Estimated by a model fitted to DFT

ML-r²SCAN+rVV10 gives palmierite-type Ba3P2O8(01-15) deposited on zircon-type HfSiO4(101) an interface separation energy of 1.76 J/m^2.
ML-r²SCAN+rVV10 gives cubic CsAu(110) deposited on zircon-type HfSiO4(100) an interface separation energy of 0.71 J/m^2.